Estimates from a network trained on simulations for possibly hypothetical materials (not calculations)

Formula & Space group & Case & Functional & Surface energy [J/m²] \\
\hline
SnNb$_{2}$BiO$_{7}$Br(10-1) surface & P2$_{1}$, No. 4 & - & ML-r2SCAN & 0.53 \\
CaAlGe$_{3}$(213) surface & I4mm, No. 107 & - & ML-r2SCAN & 0.55 \\
Sc$_{2}$CoGeLa(001) surface & C2/m, No. 12 & - & ML-r2SCAN & 0.93 \\
Ca2HgTaO6 & Fm-3m & (211) surface & ML-r2SCAN & 0.56 \\
NaSr2InP3 & C2/m & (11-2) surface & ML-r2SCAN & 0.65 \\
Pt$_{3}$CrS$_{6}$(01-12) surface & R-3, No. 148 & - & ML-r2SCAN & 0.68 \\
Pt$_{7}$Bi$_{4}$S$_{13}$(10-1) surface & C2/m, No. 12 & - & ML-r2SCAN & 0.47 \\
Ti$_{5}$Nb$_{7}$C$_{8}$(10-17) surface & R3m, No. 160 & - & ML-r2SCAN & 2.25 \\
Cu$_{6}$ZrO$_{8}$(110) surface & Fm-3m, No. 225 & - & ML-r2SCAN & 0.98 \\
PtIn$_{2}$Te$_{5}$(10-10) surface & P6$_{3}$mc, No. 186 & - & ML-r2SCAN & 0.28 \\
MgCr2C & P63/mmc & (10-10) surface & ML-r2SCAN & 1.69 \\
Mn$_{4}$Nb$_{4}$GaSiB$_{2}$(1-10) surface & P1, No. 1 & - & ML-r2SCAN & 2.49 \\
PtGa$_{15}$Bi$_{8}$P$_{8}$(001) surface & C2, No. 5 & - & ML-r2SCAN+rVV10 & 0.74 \\
TbCuGa2 & Cmcm & (151) surface & ML-PBEsol & 1.34 \\
PbPtI$_{4}$(100) surface & I4/mcm, No. 140 & - & ML-r2SCAN & 0.08 \\
Zn$_{3}$BiSb(11-20) surface & P3m1, No. 156 & - & ML-r2SCAN+rVV10 & 0.48 \\
Sc$_{4}$Zr$_{2}$SiS$_{5}$(001) surface & C2/m, No. 12 & - & ML-r2SCAN & 0.88 \\
Mg2Cu4Ge3O9 & P212121 & (101) surface & ML-r2SCAN & 0.76 \\
NbAlSb(100) surface & Pnma, No. 62 & - & ML-r2SCAN & 1.13 \\
Y$_{3}$Zr$_{2}$N$_{4}$(0001) surface & P-3m1, No. 164 & - & ML-PBEsol & 1.12 \\
Ca$_{15}$P$_{9}$W$_{3}$C$_{2}$(131) surface & Cmmm, No. 65 & - & ML-r2SCAN & 0.78 \\
Zr$_{6}$BeB$_{11}$(30-31) surface & P-62m, No. 189 & - & ML-r2SCAN & 3.18 \\
Mg3ZnO4 & Cm & (31-3) surface & ML-r2SCAN & 1.41 \\
Gd$_{5}$Rh$_{2}$Y$_{2}$(010) surface & Pbam, No. 55 & - & ML-r2SCAN & 0.98 \\